Sr3BiN in Pm-3m, La on Sr's site by ML-HSE06 (remark: further charges may be stable) => (+1/0) level relative to the valence band maximum 0.92 eV